Estimates, from a fitted model

# ML-estimated fundamental gap [electronvolts]; ML-estimated Debye θ [K]; ML-estimated bulk modulus [GPa]; ML-estimated room-temperature thermal conductivity [W/(m K)]
ReTeSe 0.80, 240, 76, 6.6
Cs$_2$SeBr$_4$I$_2$ 1.8, 120, 13.2, 0.421
Ba$_{0.3}$Cu$_{1.7}$O 1.8, 240, 72, 1.34
BaHf$_{0.8}$Ti$_{0.2}$N$_2$ 1.9, 310, 105, 3.12
Sr$_3$Al$_{0.8}$Ga$_{0.2}$Sb$_3$ 0.9, 220, 37.0, 1.04
Fe$_{0.5}$Zn$_{0.5}$Al$_2$O$_4$ 3.7, 730, 210, 5.6
LiBiSe2 0.21, 200, 40.4, 0.81
NaTbO2 5.6, 430, 95, 4.65